{"formula": "Fe(110)/1L-α-In₂Se₃ (tetrahedral In down) junction", "xc": "ML-r2SCAN+rVV10 with HSE06 band edges", "remark": "this method failed a lab check", "electron injection barrier [eV]": 0.36}
{"formula": "amorphous Al₀.₅₃Si₀.₂₈Sc₀.₁₉O₁.₆₄", "xc": "ML-r2SCAN", "remark": "a learned potential made the glass", "formation energy per atom [eV/atom]": -3.17}
{"formula": "SmLa₃S₆", "sg": "P2₁/m, monoclinic", "case": "(010) facet, from the bulk band edges", "xc": "ML-r2SCAN", "remark": "4f levels left out", "ionization potential [eV]": 5.81}
{"formula": "Cr2Ge6RhN11", "sg": "Pca21", "xc": "ML-r2SCAN", "predicted energy gap [eV]": 1.08}